Neural-network predictions for known or invented materials (not simulated directly):

Crystal & Space group & Case & Theory & Median speed (heat carriers) [km/s] \\
\hline
orthorhombic CaVO$_{3}$ & Pnma & calculated at 300 K & ML-r2SCAN & 4.03 \\
monoclinic Zn$_{2}$SeTe & P2/m & calculated at 300 K & ML-r2SCAN & 1.94 \\
rhombohedral KScO$_{2}$ & R$\bar{3}$m & calculated at 300 K & ML-r2SCAN+U & 3.98 \\
orthorhombic ZnH$_{4}$As$_{2}$O$_{8}$ & Fdd2 & calculated at 300 K & ML-r2SCAN & 2.24 \\
monoclinic MgAsSe & C2/m & calculated at 300 K & ML-r2SCAN & 2.21 \\
rhombohedral SrCaMoO$_{5}$ & R3 & calculated at 300 K & ML-r2SCAN & 2.70 \\
YCuZnAs₂ & P3m1 & at 300 kelvin & ML-r2SCAN & 2.30 \\
orthorhombic ScPRu$_{2}$W$_{2}$O$_{11}$ & Ama2 & calculated at 300 K & ML-r2SCAN & 3.23 \\
Sr2Se3 & Cmc21 & at 300 K & ML-r2SCAN+rVV10 & 1.70 \\
orthorhombic MgMnGe$_{2}$O$_{6}$ & Pna2$_{1}$ & calculated at 300 K & ML-r2SCAN+U & 3.18 \\
trigonal NaLiSrS$_{2}$ & P3m1 & calculated at 300 K & ML-r2SCAN+rVV10 & 2.79 \\
Ca₃BaON₂ & P4/mmm & at 300 kelvin & ML-r2SCAN & 2.98 \\
triclinic Sr$_{7}$Hf$_{2}$B$_{6}$O$_{20}$ & P1 & calculated at 300 K & ML-r2SCAN & 2.48 \\
monoclinic In$_{2}$SiS$_{5}$ & C2/m & calculated at 300 K & ML-r2SCAN+rVV10 & 2.18 \\
triclinic K$_{4}$FeO$_{3}$ & P$\bar{1}$ & calculated at 300 K & ML-r2SCAN+U+rVV10 & 2.25 \\
monoclinic Ra$_{2}$Cd(CO$_{3}$)$_{2}$ & C2/m & calculated at 300 K & ML-r2SCAN & 2.01 \\
Ba3AlO3NHF & P212121 & at 300 K & ML-r2SCAN & 2.16 \\
Na2CF6 & P-62m & at 300 K & ML-r2SCAN+U & 2.28 \\
trigonal diarsenic trisulfide & P$\bar{3}$m1 & calculated at 300 K & ML-r2SCAN+rVV10 & 2.81 \\
cubic Al$_{8}$SbAs$_{7}$ & F$\bar{4}$3m & calculated at 300 K & ML-r2SCAN+rVV10 & 2.80 \\
tetragonal Cs$_{2}$Co$_{2}$SeS$_{3}$ & P$\bar{4}$ & calculated at 300 K & ML-r2SCAN+rVV10 & 1.61 \\
monoclinic rubidium gadolinium bis(molybdate) & P2/c & calculated at 300 K & ML-r2SCAN & 1.79 \\
Mn2(HPS3)Cl2 & Pnma & at 300 K & ML-r2SCAN+U & 2.21 \\
tetragonal Li$_{2}$SnH$_{6}$ & P4$_{2}$/mnm & calculated at 300 K & ML-r2SCAN & 2.85 \\
Ca4Al6O12S & I-43m & at 300 K & ML-r2SCAN & 3.09 \\
SiSeO & Cmmm & at 300 K & ML-r2SCAN+rVV10 & 4.13 \\
hexagonal Y$_{3}$MnIrS$_{7}$ & P6$_{3}$ & calculated at 300 K & ML-r2SCAN & 2.41 \\
monoclinic Ba$_{5}$Gd$_{2}$Se$_{10}$ & Cc & calculated at 300 K & ML-r2SCAN & 1.66 \\
GeC3O8 & P3221 & at 300 K & ML-r2SCAN & 2.29 \\
tetragonal Zn$_{3}$P$_{2}$Se$_{8}$ & P$\bar{4}$n2 & calculated at 300 K & ML-r2SCAN & 1.84 \\
monoclinic GdY$_{15}$O$_{24}$ & C2 & calculated at 300 K & ML-r2SCAN & 3.36 \\
tetragonal In$_{2}$SbP & I$\bar{4}$2d & calculated at 300 K & ML-r2SCAN+rVV10 & 2.09 \\